Estimated by a model fitted to DFT

We ran ML-r2SCAN+rVV10 on a film of orthorhombic CaTi2O4(010) on monoclinic MoTe2(001) and found that its work of interfacial separation is 0.92 J/m^2.